ML estimates for possibly hypothetical materials (not simulated directly):

1. Ga3HoLa3Mg6 (Ama2), (011) facet: ML-r²SCAN specific surface energy 0.95 J m⁻²